crystal & space group & functional & bulk modulus [GPa] \\
\hline
Y2PtGa3 & Cm & ML-DFT-r2SCAN & 97 \\
ScPd2Ga & Fm-3m & ML-r2SCAN+rVV10 & 149 \\
NaLi2YSb2 & P-3m1 & ML-DFT-r2SCAN & 41 \\
NiCu3O4 & Pmna & ML-r2SCAN+U & 153 \\
Ru8Ga & I4/mmm & ML-DFT-r2SCAN & 291 \\
Fe4Co7Ni4Rh & P-3m1 & ML-DFT-r2SCAN & 208 \\
Er4Rh7Sb6 & Im-3m & ML-DFT-r2SCAN & 136 \\
AgCuSbO4 & Imma & ML-DFT-r2SCAN & 128 \\
KMn3ZnTe4 & P21 & ML-r2SCAN+rVV10 & 23 \\
Ca2O(ThO4) & C2/c & ML-r2SCAN+U & 104 \\
Ca3Mg2Ag & Cmmm & ML-DFT-r2SCAN & 29 \\
Sr2CaY2S4F4 & R-3m & ML-DFT-r2SCAN & 75 \\